At the ML-r2SCAN level, Ti4CoSiB2 in I4/mcm shows a bulk modulus K of 178 GPa.
According to ML-r²SCAN+U, Ba5Ta2O10 in Ama2 has a shear modulus of 39 GPa.
According to ML-r2SCAN, the (110) surface of Er4MoN4 in P4/nmm has a specific surface energy of 1.4 J m⁻².
According to ML-r2SCAN, CdSe(10-10) with an YAu overlayer has a γ_int of -1.2 J m⁻².
According to ML-r²SCAN+rVV10, KInO2 in I-42d has an estimated energy band gap of 2.1 eV.
At the ML-r²SCAN+rVV10 level, Cu4Zr3Te6 in C2/m shows an estimated energy band gap of 0.0 eV.
At the ML-r²SCAN+rVV10 with HSE06 band edges level, SnO2(100)/hexagonal CdSe(11-20) shows a valence band offset E_v(SnO2) − E_v(CdSe) of -2.1 eV.
At the ML-r²SCAN on a learned potential's paths level, O vacancy hopping in Y9Bi5O5 in P2/m (path: the easiest) shows a migration barrier E_m of 1.9 eV.